{"compound": "Al3Ga4N7", "space_group": "No. 111", "method": "ML-r2SCAN+rVV10", "bulk modulus [GPa]": 204}